Estimates for ideal, clean interfaces

tetragonal BaHfN₂ (001)/cubic CaO (100) junction by surrogate r2SCAN+rVV10 → work of separation 0.59 J/m²
La(001) on HfC(110) (rock salt structure) by surrogate r2SCAN+rVV10 (remark: this method has passed no lab check, and failed one on pairs that react) → work of separation 3.62 J/m²
CuAu(101) on Mo2C(110) (ζ-Fe2N structure) by surrogate r2SCAN+rVV10 (remark: this method has passed no lab check, and failed one on pairs that react) → work of separation 3.22 J/m²
α-W (111)/rhombohedral CdCl₂ (0001) junction by surrogate r2SCAN+rVV10 (remark: this method failed a lab check: work of separation) → work of separation 0.49 J/m²
trirutile ZnSb₂O₆ (100)/tetragonal ZnF₂ (100) junction by surrogate r2SCAN+rVV10 → work of separation 2.23 J/m²
cubic TiC (100)/cubic Ta₃Al₂C (100) junction by surrogate r2SCAN+rVV10 → work of separation 3.52 J/m²
RuAl(110) on B-ended Ta2B(001) (CuAl2 structure) by surrogate r2SCAN+rVV10 (remark: this method has passed no lab check, and failed one on pairs that react) → work of separation 4.66 J/m²
anti-Ruddlesden–Popper Ca₄Bi₂O (001)/CaFe2O4-type SrY₂O₄ (001) junction by surrogate r2SCAN+rVV10 → work of separation 0.86 J/m²
monoclinic Ta₂Se₃ (101̄)/hexagonal Be (0001) junction by surrogate r2SCAN+rVV10 → work of separation 0.41 J/m²
P63/mmc Cr2AlC(0001) on Pmc21 InGaN2(010) [wurtzite (10-10)] by surrogate r2SCAN+rVV10 (remark: this method failed a lab check: work of separation) → work of separation 3.15 J/m²
CsCl-type NdCd (100)/cubic Laves phase ScNi₂ (100) junction by surrogate r2SCAN+rVV10 → work of separation 2.98 J/m²
Fm-3m Cu(100) on Pm-3m NbO(100) by surrogate r2SCAN+rVV10 → work of separation 3.09 J/m²
cubic ScAl₃ (100)/tetragonal Rb₂HgO₂ (001) junction by surrogate r2SCAN+rVV10 (remark: this method failed a lab check: work of separation) → work of separation 1.06 J/m²
P6/mmm LaCu2(0001) on I4/mmm NbPd3(112) by surrogate r2SCAN+rVV10 → work of separation 3.16 J/m²
cubic Li₂Te (111)/tetragonal Cu₂CdSnS₄ (001) junction by surrogate r2SCAN+rVV10 → work of separation 0.45 J/m²
Cd(0001) on Al2O3(11−20) (corundum structure) by surrogate r2SCAN+rVV10 (remark: this method failed a lab check: a work of adhesion's change between two substrates) → work of separation 0.52 J/m²
rhombohedral Bi (011̄2)/C40 TaGe₂ (101̄0) junction by surrogate r2SCAN+rVV10 → work of separation 1.62 J/m²
NaCl-type LaBi (100)/cubic BaSe (100) junction by surrogate r2SCAN+rVV10 (remark: this method failed a lab check: work of separation) → work of separation 0.96 J/m²
ZnF₂ (110) (rutile type) covered by Os (0001) by surrogate r2SCAN+rVV10 (remark: this method failed a lab check: a work of adhesion's change between two substrates) → work of separation 0.82 J/m²
rhombohedral LiPb (011̄2)/orthorhombic Sr₃GeO (001) junction by surrogate r2SCAN+rVV10 (remark: this method failed a lab check: work of separation) → work of separation 0.84 J/m²
Fm-3m Ca(100) on Pmmn CuTe(001) by surrogate r2SCAN+rVV10 → work of separation 1.74 J/m²
antifluorite Rh₂P (111)/rhombohedral Bi (011̄2) junction by surrogate r2SCAN+rVV10 → work of separation 1.76 J/m²
fcc Au (100)/fluorite-type DyH₂ (111) junction by surrogate r2SCAN+rVV10 → work of separation 2.42 J/m²
L12 NbRh₃ (100)/perovskite YScO₃ (100) junction by surrogate r2SCAN+rVV10 (remark: this method failed a lab check: work of separation) → work of separation 2.1 J/m²